Surrogate-model predictions

Q: What does ML-estimated r2SCAN give for the interstitial Mg atom with charge 0 in SiC in P63mc (4H)?
A: The migration barrier is 1.96 eV.

Q: What does ML-r2SCAN give for Sn on the Zr site paired with a Zr vacancy [-4] in ZrO2 (tetragonal)?
A: The energy barrier for diffusion (excluding formation) is 2.97 eV.